Output of a DFT surrogate (not calculations).

- CaLaAlMoS6 (Pc): ML-HSE06 normal-incidence reflectivity from ε∞ 0.21